Output of a DFT surrogate (not first-principles results)

amorphous (Ta$_2$O$_5$)$_{0.4}$(Ga$_2$O$_3$)$_{0.38}$(In$_2$O$_3$)$_{0.22}$; ML-r2SCAN+rVV10 (remark: a learned potential made the glass); formation energy: -2.5 eV/atom
amorphous Zr$_{72}$Co$_{12}$Ta$_9$Ni$_7$; ML-DFT-r2SCAN (remark: a learned potential made the glass); formation energy: 0.0 eV/atom